# Properties predicted by machine learning for possibly hypothetical materials (not simulated directly)

## (10-11)-oriented CrGa surface (P-6m2)
ML-r²SCAN results
surface energy: 1.33 J/m2

## Fr2CdPH (P21/m)
ML-r²SCAN+rVV10 results
electron effective mass: 0.29 m_e

## In0.5625Ga0.4375As0.3125P0.6875/Al0.625Ga0.375As0.4375Sb0.5625 interface on a (001) GaAs0.25P0.75 substrate
ML-HSE06 + SOC results
remark: this method failed a lab check
electron barrier from the first layer into the second: -0.10 eV

## SrGaSiS6 (Cmce)
ML-r²SCAN results
static dielectric constant: 9.7

## amorphous Sc36.1Ta3.6O54.9N5.4
ML-HSE results
remark: a learned potential made the glass
estimated gap with tail states: 4.23 eV

## Sr2ZnN2 (I4/mmm), S substitutional on N (S_{N})
ML-HSE results
remark: further charges may be stable
transition level above valence band (+1/0): 1.52 eV

## Cu2NiSnS4 (P1)
ML-r²SCAN+rVV10 results
shear modulus: 31.4 GPa

## BaPd(SO4)2 (R-3)
ML-r²SCAN results
hole mass: 6.2 m_e

## Sc2GaN3 (Pmn21), N migration by the vacancy mechanism, charge: -3, path: the easiest
ML-r²SCAN on a learned potential's paths results
migration barrier: 1.73 eV

## NbMoBN (Cmcm), neutral N vacancy (V_{N}), N-rich chemical potentials
ML-r²SCAN results
formation energy: 1.67 eV

## Cu2GeW2O8 (C2)
ML-HSE results
electronic permittivity: 5.47

## Nb3Sn electrode on a-HfO2
ML-r²SCAN results
remark: a learned potential made the glass; this method failed a lab check
effective work function: 3.95 eV

## Sb in Co at 600 K
ML-r²SCAN results
free energy of segregation to grain boundaries: -0.68 eV

## Tl3Na3Ta2Sb8 (C2), (100) surface
ML-r²SCAN results
ionization potential: 4.17 eV

## LiBaNpTe3 (Cmcm), diffusion of interstitial Np, ion charge: 2, path: the easiest
ML-r²SCAN+rVV10 on a learned potential's paths results
migration barrier: 1.11 eV

## Si(110) contacted by CoIn3
ML-r²SCAN with HSE06 band edges results
remark: this method failed a lab check
electron barrier: 0.59 eV